Estimated by a model fitted to DFT

Within surrogate HSE06, the first-neighbour pair formed by the Lu_C substitutional defect and P at a site normally held by C in 4H-SiC (remark: shallow levels aren't counted) is found to have a thermodynamic charge transition level (+1/0) from the valence band of 1.8 eV.
Within estimated HSE06, the Nb_Si substitutional defect in the first coordination shell of Sc occupying one Si site in alpha-quartz SiO2 (remark: shallow levels aren't counted) is found to have a position of the 0/-1 level above the VBM of 5.56 eV.
The nearest-neighbour pair of C occupying one O site and Zr at a site normally held by Sc in cubic Sc2O3 (Ia-3) was studied in ML-predicted HSE06 (remark: shallow levels aren't counted), where its ε(+5/+3) referenced to the valence band edge equals 2.42 eV.
The Be_B-Ga_N complex in h-BN (P63/mmc) was studied in ML-predicted HSE06 (remark: shallow levels aren't counted), where its (0/-1) level measured from the valence band maximum equals 3.63 eV.
The Si_O-V_O pair in monoclinic HfO2 (P21/c) was studied in ML-predicted HSE06 (remark: shallow levels aren't counted), where its -1/-2 charge-state transition energy above the VBM equals 4.94 eV.
A tungsten atom occupying a zirconium site beside selenium substituting for oxygen in monoclinic ZrO2 (P21/c) was studied in ML-predicted HSE06 (remark: shallow levels aren't counted), where its E(-1/-2) − E_VBM equals 5.01 eV.
Mn on Ga's site next to interstitial Cr in wurtzite GaN was studied in estimated HSE06 (remark: shallow levels aren't counted), where its +1/0 charge-state transition energy above the VBM equals 2.08 eV.
Interstitial Mn next to interstitial Ni in zinc-blende SiGe (an ordered alloy) was studied in ML-HSE06 (remark: shallow levels aren't counted), where its +1/0 ionization level above the VBM equals 0.79 eV.
A tungsten atom occupying a hafnium site paired with a nitrogen interstitial in HfZrO4 (Pc) (an ordered alloy) was studied in ML-HSE06 (remark: shallow levels aren't counted), where its transition level for 0/-1 relative to the VBM equals 3.92 eV.
Within estimated HSE06, the Co interstitial and the N_i defect on neighbouring sites in CuAu-I ordered InGaAs2 (P-4m2) (an ordered alloy) (remark: shallow levels aren't counted) is found to have a thermodynamic +1/0 level above the valence band of 0.36 eV.
Within ML-estimated HSE06, the Cd_Al-Ti_Al pair in θ-Al2O3 (C2/m) (remark: shallow levels aren't counted) is found to have a transition level for 0/-1 relative to the VBM of 4.25 eV.
Within ML-predicted HSE06, In on W's site next to O on S's site in bulk 2H-WS2 (remark: shallow levels aren't counted) is found to have a -1/-2 level, VBM-referenced of 0.57 eV.
Be substituting for Si paired with Zn on the Si site in orthorhombic Si2N2O was studied in ML-HSE06 (remark: shallow levels aren't counted), where its energy of the +1/0 transition above the valence band top equals 0.19 eV.
A nearest-neighbor pair of substitutional boron on the aluminum sublattice and arsenic substituting for nitrogen in w-AlN was studied in ML-predicted HSE06 (remark: shallow levels aren't counted), where its position of the +3/+2 level above the VBM equals 0.61 eV.
Cd on Ge's site next to Y on Ge's site in rutile GeO2 was studied in ML-predicted HSE06 (remark: shallow levels aren't counted), where its 0/-1 level, VBM-referenced equals 0.86 eV.
Within surrogate HSE06, Hf on Ga's site next to a vacancy of As in zinc-blende GaAs (remark: shallow levels aren't counted) is found to have a transition level above valence band (+2/0) of 0.43 eV.